1. ZrRuPtAl (P-42c, No. 112): ML-r²SCAN B 202 GPa
2. Lu3P2Se (P-3m1): ML-r²SCAN B 94 GPa
3. MgIn<sub>4</sub>HfS<sub>8</sub> (R3m, No. 160): ML-r²SCAN B 67 GPa
4. Tl<sub>2</sub>Co(SeO<sub>3</sub>)<sub>2</sub> (C2/m, No. 12): ML-r²SCAN+U B 35 GPa
5. ZrSc<sub>3</sub>Cu<sub>3</sub>Pd<sub>6</sub>Au<sub>14</sub> (P3, No. 143): ML-r²SCAN B 151 GPa
6. Hf<sub>5</sub>Ir<sub>4</sub>Rh<sub>6</sub>Pb<sub>5</sub> (I4mm, No. 107): ML-r²SCAN B 128 GPa
7. YScO<sub>3</sub> (P2<sub>1</sub>/m, No. 11): ML-r²SCAN+rVV10 B 116 GPa
8. HfZrSc<sub>4</sub> (P4/mmm, No. 123): ML-r²SCAN B 66 GPa
9. Hf<sub>4</sub>Cu<sub>3</sub>P (Pmm2, No. 25): ML-r²SCAN B 153 GPa
10. LiTi<sub>4</sub>Se<sub>8</sub> (F-43m, No. 216): ML-r²SCAN B 44 GPa
11. Fe<sub>2</sub>CoSb (I4/mmm, No. 139): ML-r²SCAN B 129 GPa
12. Bi(SO<sub>4</sub>)(OH) (C2/c, No. 15): ML-r²SCAN+U B 47 GPa